Estimated by a model fitted to DFT

surrogate r2SCAN+rVV10 gives P3121 BaZnO2(10-10) on P4/nbm BaAl2Te4(100) a work of separation of 0.68 J m⁻².

surrogate r2SCAN+rVV10 gives gadolinium antimonide (100) (Fm-3m) on top of gallium selenide (0001) (P63/mmc) (remark: this method failed a lab check: work of separation) a work of separation of 0.68 J m⁻².

surrogate r2SCAN+rVV10 gives InGaSb2(100) (P-4m2) [zincblende (110)] on top of barium orthotitanate (10-1) (P21/c) a work of separation of 0.87 J m⁻².

surrogate r2SCAN+rVV10 gives Pmmn Ag3Sn(100) on I4/mcm Zr2Ni(110) a work of separation of 2.71 J m⁻².